Q: What does ML-HSE06 + SOC give for the GaAs0.875P0.125/In0.125Al0.875As heterojunction on InP(001) (remark: this method failed a lab check)?
A: The Ec(In0.125Al0.875As) - Ec(GaAs0.875P0.125) is 0.4 eV.